Estimates, from a fitted model

For each compound: ML-estimated atomic volume [Å³]; ML-estimated Debye temperature [K]; ML-estimated thermal conductivity λ [W/(m K)]; ML-estimated energy of formation [eV atom⁻¹]
CuH$_6$Sr$_4$S$_2$O$_{14}$ is 11.27 390 1.9 -2.04
Ag$_2$Hg$_2$Te$_2$CdO$_8$ is 15.72 190 0.72 -0.83
Y$_2$AlCoO$_6$ is 10.45 600 3.8 -3.19
RbAgCl$_3$ (space group I4/mmm) is 26.9 160 7.6 -1.24
GdPdSb$_2$ is 23.4 220 11 -0.90
CeNa$_4$C$_4$O$_{10}$ is 12.59 400 2.0 -2.06
Ba$_2$CuGe$_2$Br$_2$O$_6$ is 19.00 270 2.0 -2.19
Fe$_2$F$_7$ is 13.01 330 3.7 -2.28
Li$_3$BeNF$_4$O$_3$ is 10.18 440 1.7 -2.32
SrNbTe$_2$Se$_2$ is 28.8 180 1.0 -1.08
KCu$_2$H$_2$Si$_3$N$_3$O is 13.57 410 3.4 -0.94
NaTmP$_2$H$_2$O$_8$ is 11.26 440 1.7 -2.58
LiMgH$_3$ is 9.34 750 6.5 -0.32
FeBr$_{0.8}$B$_{1.2}$ is 14.25 320 7.7 -0.43
KBa$_2$B$_5$O$_{10}$ is 13.50 310 2.3 -2.86
Mg$_2$Al$_4$Ge$_5$O$_{18}$ is 13.27 530 4.7 -2.66